These calculated values have been blurred a little, so none is exact.

For the complex formed by C at the O position and Ca at the Zr position in monoclinic ZrO2, approximate HSE06 gives the metastable (4+/3+) transition level below the conduction band as about 2.1 eV.
The approximate r2SCAN metastable (+/0) donor level above the valence band for Sr at the Zr position in monoclinic ZrO2 (P2_1/c) (remark: the host may rearrange around Sr_Zr(0)) is about -0.20 eV.
Entry for a solid solution of zinc in titanium at a temperature of 750 K: approximate r2SCAN most negative segregation energy = about -0.5 eV.
Our approximate r2SCAN estimate of the 3D migration barrier for diffusion of interstitial Co in garnet Y3Al5O12 (charge state +3, unpaired electrons: 4) is about 0.8 eV.
Applied to the Ga0.375In0.625P–GaP0.5As0.5 heterointerface, pseudomorphic on GaAs(001), approximate HSE06 + spin-orbit coupling gives the conduction-band edge of GaAs0.5P0.5 above that of In0.625Ga0.375P as 0.0 eV.
The short answer is that the approximate HSE06 E_mig within the (0 0 1) plane for vacancy-assisted diffusion of substitutional S on O sites in wurtzite BeO (charge state 0) (remark: At the highest saddle the closed shell isn't the lowest electronic state) is about 5.23 eV.
Turning to the complex formed by substitutional N and substitutional S in diamond (C), the approximate HSE06 binding energy Eb for neutral defects (> 0 is attractive) amounts to 2.99 eV.
For a system consisting of Al in place of Ga or In at the interface of In0.25Ga0.75As on GaAs(001) (0.78×10¹⁴ per cm²), the approximate r2SCAN interface segregation energy with respect to a bulk-like site in In0.25Ga0.75As is 0.0 eV.
Note on t-ZrO2(100) grown on tetragonal InGaSb2(100) [zincblende (110)]: work of separation W_sep with approximate r²SCAN+rVV10 is 1.2 J/m².
Method: approximate HSE06; property: 3D migration barrier; structure: diffusion of interstitial vanadium in zinc-blende BAs (charge state 0, unpaired electrons: 1) (remark: If the spin changes on the way, to 3 unpaired electrons, the barrier in r2SCAN could be as low as 2.75 eV; If the spin changes on the way, to 3 unpaired electrons, the barrier in HSE06 could be as low as 2.60 eV); value: 2.66 eV.
The conduction-band edge of CdS0.5625Se0.4375 above that of Hg0.4375Mg0.5625Se that approximate HSE06 + spin-orbit coupling assigns to Hg0.4375Mg0.5625Se/CdS0.5625Se0.4375 on GaSb(110) is about 0.07 eV.
Question: For H as an interstitial at the interface of Si0.5Ge0.5 on Si(001) (1.69×10¹⁴ per cm²) (remark: the alloy is an ordered stand-in), what is the interface segregation energy with respect to a bulk-like site in Si0.5Ge0.5 in approximate HSE06? Answer: about -0.1 eV.
The approximate HSE06 binding energy Eb for neutral defects (> 0 is attractive) for Al on Si's site next to Ti on Hf's site in HfSiO4 (I41/amd) is about 0.53 eV.
Approximate HSE06 puts the binding energy Eb for neutral defects (> 0 is attractive) for the complex formed by Ga at the Al position and Ga at the Al position in theta-Al2O3 at about -0.08 eV.
Question: For diffusion of interstitial Ni in tetragonal SrTiO3 (charge state +2) (remark: At the highest saddle the closed shell isn't the lowest electronic state; If the spin changes on the way, to 2 unpaired electrons, the barrier in r2SCAN could be as low as 1.77 eV; If the spin changes on the way, to 2 unpaired electrons, the barrier in HSE06 could be as low as 1.78 eV), what is the 3D migration barrier in approximate r2SCAN? Answer: about 2.6 eV.
We report the approximate r2SCAN interface segregation energy with respect to a bulk-like site in Si0.75Ge0.25 for Mg in place of Ge or Si at the interface of Si on Si0.75Ge0.25(001) (1.66×10¹⁴ per cm²) (remark: the alloy is an ordered stand-in) as about -0.09 eV.
Approximate HSE06 puts the metastable (4+/3+) transition level below the conduction band for the complex formed by C at the O position and a Cu interstitial in baddeleyite-type HfO2 (remark: the host may rearrange around C_O–Cu_i(+4); a level of C_O–Cu_i may be missing) at 2.96 eV.
